Calculated results with some random noise added

Q: What does approximate HSE06 hybrid DFT give for N on O's site next to interstitial Li in monoclinic HfO2 (P21/c) (remark: N_O–Li_i(+6) may not be converged; the host may rearrange around N_O(+6); N_O(+6) may not be converged)?
A: The E_b for Fermi level at the host's own trapped hole's level (energy cost of separating the pair) is -0.43 eV.

Q: What does approximate HSE06 hybrid DFT give for the B(Si)-Se(Si) complex in c-Si?
A: The E_b for p-type limit, E_F = E_v (energy cost of separating the pair) is 0.68 eV.

Q: What does approximate HSE06 hybrid DFT give for the O(N)-V(N) complex in wurtzite AlN (P63mc)?
A: The E_b for O(N)• + V(N)• -> (O(N)-V(N))•• (energy cost of separating the pair) is -0.54 eV.

Q: What does approximate HSE06 hybrid DFT give for the Al(Ga)-Al(Ga) complex in monoclinic GaInO4Zn (P2/m) (chemically ordered alloy)?
A: The E_b for neutral defects (energy cost of separating the pair) is 0.03 eV.

Q: What does approximate HSE06 hybrid DFT give for Ga on Hf's site next to Sr on Hf's site in HfZrO4 (Pc) (an ordered alloy) (remark: the host may rearrange around Ga_Hf–Sr_Hf(-1))?
A: The E_b for Ga(Hf)′ + Sr(Hf)× -> (Ga(Hf)-Sr(Hf))′ (energy cost of separating the pair) is 1.17 eV.

Q: What does approximate HSE06 hybrid DFT give for the Be(Ga)-O(N) complex in α-GaN?
A: The E_b for neutral defects (energy cost of separating the pair) is 3.26 eV.

Q: What does approximate HSE06 hybrid DFT give for the Cu(Ga)-Te(As) complex in ZB AsGa?
A: The E_b for neutral defects (energy cost of separating the pair) is 1.99 eV.

Task: estimate the approximate HSE06 hybrid DFT result for the Ge(Al)-N(O) complex in α-Al2O3 (R-3c).
Answer: E_b for Ge(Al)• + N(O)′ -> (Ge(Al)-N(O))× (energy cost of separating the pair) 1.55 eV